Estimated by a model fitted to DFT

ML-r2SCAN+rVV10 run on P42/mnm NiF2(100) on R3c BiAlO3(11-20) finished: interfacial work of separation = 1.85 J m-2
ML-r2SCAN+rVV10 run on orthorhombic Ni2Ge(001)/orthorhombic TlAgTe(101) junction (remark: this method failed a lab check: work of separation) finished: interfacial work of separation = 1.84 J m-2